Surrogate-model predictions

* cubic ZrB$_{12}$(110) on a vacancy-ordered double perovskite Cs$_2$ZrCl$_6$(110) substrate: ML-predicted r²SCAN+rVV10 (remark: this method failed a lab check: work of separation) work of separation per unit area 0.46 J/m²
* tetragonal TiAl(101) on a trigonal BaZnO$_2$(0001) substrate: ML-predicted r²SCAN+rVV10 (remark: this method failed a lab check: work of separation) work of separation per unit area 2.39 J/m²
* cubic Ca(100) on an antiperovskite K$_3$OI(100) substrate: ML-predicted r²SCAN+rVV10 (remark: this method failed a lab check: work of separation) work of separation per unit area 0.84 J/m²
* rutile RuO$_2$(100) on a cubic Ir(111) substrate: ML-predicted r²SCAN+rVV10 work of separation per unit area 2.32 J/m²
* K2PtCl4(001) [P4/mmm] covered by VNi3(001) [I4/mmm]: ML-predicted r²SCAN+rVV10 (remark: this method failed a lab check: work of separation) work of separation per unit area 0.31 J/m²
* tetragonal NbP(001) on a D022 NbGa$_3$(112) substrate: ML-predicted r²SCAN+rVV10 work of separation per unit area 4.09 J/m²
* P4/mmm FePt(001) on Pnnm CuSe2(010): ML-predicted r²SCAN+rVV10 work of separation per unit area 2.91 J/m²
* L12 NbIr$_3$(100) on a CsCl-type NdHg(111) substrate: ML-predicted r²SCAN+rVV10 work of separation per unit area 3.88 J/m²
* P-3m1 SrMg2As2(0001) on P21/m HfSe3(101): ML-predicted r²SCAN+rVV10 work of separation per unit area 0.65 J/m²
* bcc W(100) on a cubic BaO(100) substrate: ML-predicted r²SCAN+rVV10 (remark: this method failed a lab check: work of separation) work of separation per unit area 1.52 J/m²
* tetragonal V$_3$B$_2$(201) on a cubic MgSe(100) substrate: ML-predicted r²SCAN+rVV10 (remark: this method failed a lab check: work of separation) work of separation per unit area 1.3 J/m²
* wurtz-stannite Cu$_2$ZnSiS$_4$(010) on a β-Zr$_2$N$_2$S(0001) substrate: ML-predicted r²SCAN+rVV10 work of separation per unit area 1.09 J/m²